Estimated by a model fitted to DFT

formula  theory  remark  work of separation [J m⁻²]
Fd-3m ScNi2(110) on Pm-3m Ca3BiN(100)  estimated r2SCAN+rVV10  this method failed a lab check: work of separation  1.84
SrPd5(0001) [P6/mmm] deposited on NbTe4(111) [P4/mcc]  estimated r2SCAN+rVV10  -  2.26
Lu(10-10) [P63/mmc] deposited on TaB2(10-11) [P6/mmm]  estimated r2SCAN+rVV10  -  3.38
TiSi2(021) [Cmcm] deposited on Os(0001) [P63/mmc]  estimated r2SCAN+rVV10  -  4.49
Cmcm Hf3AlN(010) on P63/mmc ScAl3C3(0001)  estimated r2SCAN+rVV10  this method failed a lab check: work of separation  2.35
BeS(100) [F-43m] deposited on Pr2O2S(0001) [P-3m1]  estimated r2SCAN+rVV10  -  1.44
Co(100) [Fm-3m] deposited on Ni2Si(001) [Pnma]  estimated r2SCAN+rVV10  -  4.43
Pt(111) deposited on LaAlO3(11−20) (rhombohedral perovskite structure)  estimated r2SCAN+rVV10  this method failed a lab check: a work of adhesion's change between two substrates  1.29
Pt2Si3(0001) [P63/mmc] deposited on MnSb(10-10) [P63/mmc]  estimated r2SCAN+rVV10  -  1.81
Pm-3m TiRe(100) on Fm-3m ThSe(100)  estimated r2SCAN+rVV10  -  2.96
K2Te(110) [Fm-3m] deposited on CaS(100) [Fm-3m]  estimated r2SCAN+rVV10  -  0.39
Ti(0001) deposited on Al-terminated Ti3AlC2(0001) (312 MAX structure)  estimated r2SCAN+rVV10  this method has passed no lab check, and failed one on pairs that react  3.73
Fd-3m ZrW2(100) on Fd-3m LaRh2(100)  estimated r2SCAN+rVV10  -  5.34
P4/mmm TaRu(101) on Pm-3m ScRh3(111)  estimated r2SCAN+rVV10  -  4.64
Fm-3m Pd(110) on P63/mmc Be(0001)  estimated r2SCAN+rVV10  -  4.2
FePd(001) [P4/mmm] deposited on Pd4S(100) [P-421c]  estimated r2SCAN+rVV10  -  4.5
PdGa(110) [P213] deposited on BaTiF6(10-10) [R-3m]  estimated r2SCAN+rVV10  this method failed a lab check: work of separation  0.3
ZrSi2(021) [Cmcm] deposited on Sr2Sn(001) [Pnma]  estimated r2SCAN+rVV10  this method failed a lab check: work of separation  1.46
Pnma GeSe(001) on I4/mmm Ba4As2O(001)  estimated r2SCAN+rVV10  -  1.1
MgBe2N2(0001) [P-3m1] deposited on ZnTiO3(0001) [R-3]  estimated r2SCAN+rVV10  -  1.88
Ga2O3(100) [C2/m] deposited on Li2S(110) [Fm-3m]  estimated r2SCAN+rVV10  -  0.79
PdSb2(110) [Pa-3] deposited on Rb2ZnCl4(010) [Pnma]  estimated r2SCAN+rVV10  this method failed a lab check: work of separation  0.38
PtSn(10-10) [P63/mmc] deposited on Bi2MgO6(110) [P42/mnm]  estimated r2SCAN+rVV10  this method failed a lab check: work of separation  2.56
WS2(0001) [P63/mmc] deposited on GaSe(0001) [P-6m2]  estimated r2SCAN+rVV10  -  0.26
Ti2GaC(10-10) [P63/mmc] deposited on V(110) [Im-3m]  estimated r2SCAN+rVV10  -  3.06
MoN(10-10) [P63mc] deposited on WN(10-12) [P-6m2]  estimated r2SCAN+rVV10  -  4.58
LaS(100) [Fm-3m] deposited on MoO2(010) [P21/c]  estimated r2SCAN+rVV10  -  2.06
Cr3C(010) [Pnma] deposited on TiSi(110) [Pnma]  estimated r2SCAN+rVV10  -  4.97
TaMoN(001) [P4/nmm] deposited on PtGeSe(010) [Pca21]  estimated r2SCAN+rVV10  this method failed a lab check: work of separation  1.62
TiSi2(021) [Cmcm] deposited on Cu(110) [Fm-3m]  estimated r2SCAN+rVV10  -  2.88
Pm-3m YbPd(110) on P-3m1 Co2AlSi2(01-11)  estimated r2SCAN+rVV10  -  2.54
Nb3Te(111) [Pm-3n] deposited on ZnSb(001) [Pbca]  estimated r2SCAN+rVV10  this method failed a lab check: work of separation  2.44